Machine-learning estimates, not calculations

Within surrogate r²SCAN+rVV10, a Ti4O5 (101)/BaAgP (0001) junction (remark: this method failed a lab check: work of separation) is found to have a W_sep of 0.81 J/m².

Within surrogate r²SCAN+rVV10, a titanium disilicide (111) [Fddd]/hexagonal copper aluminum oxide (10-10) junction (remark: this method failed a lab check: work of separation) is found to have a W_sep of 1.19 J/m².

Within surrogate r²SCAN+rVV10, P2/c ScNbO4(11-1) on Fm-3m SrTe(100) is found to have a W_sep of 0.7 J/m².

a niobium (111)/TbMg (111) junction was studied in surrogate r²SCAN+rVV10, where its W_sep equals 2.74 J/m².

a ruthenium dioxide (110)/Pd3Sn (100) junction was studied in surrogate r²SCAN+rVV10, where its W_sep equals 1.86 J/m².

a molybdenum disilicide (001)/Ca4P2O (001) junction was studied in surrogate r²SCAN+rVV10 (remark: this method failed a lab check: work of separation), where its W_sep equals 1.19 J/m².

a germanium selenide (100)/tungsten trioxide (001) junction was studied in surrogate r²SCAN+rVV10, where its W_sep equals 0.26 J/m².

a CaMg2As2 (0001)/bismuth selenide (0001) junction was studied in surrogate r²SCAN+rVV10, where its W_sep equals 0.66 J/m².